Estimates for ideal, clean interfaces

Crystal, Theory, Remark, Ideal work of separation [J/m2]
AgCu2PS4(010) (Pmn21)/CaCN2(11-20) (R-3m) stack, ML-estimated r²SCAN+rVV10, -, 0.49
P63/mmc Be(0001) on Cmcm Pd3S(001), ML-estimated r²SCAN+rVV10, -, 2.62
InGaSb2(100) (P-4m2) [zincblende (110)]/Zn2V2O7(021) (C2/m) stack, ML-estimated r²SCAN+rVV10, -, 0.76
CuAu(110) (P4/mmm)/SrF2(111) (Fm-3m) stack, ML-estimated r²SCAN+rVV10, this method failed a lab check: work of separation, 0.53
V3Si(110) (Pm-3n)/Ag2SiO3(010) (P212121) stack, ML-estimated r²SCAN+rVV10, this method failed a lab check: work of separation, 3.21
PrPt2(110) (Fd-3m)/RbPrSe2(10-14) (R-3m) stack, ML-estimated r²SCAN+rVV10, this method failed a lab check: work of separation, 1.09
PbF4(001) (I4/mmm)/CaPtF6(11-20) (R-3) stack, ML-estimated r²SCAN+rVV10, -, 0.55
Rh(100) (Fm-3m)/Bi2Te2Se(0001) (R-3m) stack, ML-estimated r²SCAN+rVV10, this method failed a lab check: work of separation, 1.71
AlSb(110) (F-43m)/ZnGa2O4(110) (Fd-3m) stack, ML-estimated r²SCAN+rVV10, -, 1.61
R-3m B(11-20) on Pm-3m BaZrO3(110), ML-estimated r²SCAN+rVV10, -, 1.72
HfTe2(0001) (P-3m1)/TbAs(100) (Fm-3m) stack, ML-estimated r²SCAN+rVV10, -, 0.44
RbO(001) (Immm)/BaZrO3(110) (Pm-3m) stack, ML-estimated r²SCAN+rVV10, -, 0.34